A fitted model's guesses:

[ML-r2SCAN+rVV10] amorphous In0.56Ge0.34Sb0.1 (remark: a learned potential made the glass): Young's modulus of elasticity = 47.9 GPa
[ML-HSE] lutetium monosilicate in C2/c, (1 1 -1) face, from the bulk band edges: ionisation energy = 7.51 eV
[ML-r²SCAN] YAu4Ga3 in P4/mmm: bulk modulus B_0 = 106 GPa
[ML-r²SCAN] Fr2Rb2GdLuF10 in Fm-3m, at 300 K: lattice thermal conductivity κ_pure of isotopically pure material = 0.76 W/(m·K)